# Machine-learning estimates for real and hypothetical materials

When the point defect Ni_S in tetragonal Zn5In4Ga4S17 (zinc indium gallium sulfide) (space group No. 82) is calculated with an ML model of the study of a defect (r2SCAN+rVV10, against HSE06's band edges) (remark: further charges may be stable), the energy of formation of the defect with the Fermi energy at the gap centre, in the growth limit that favours it is 2.06 eV.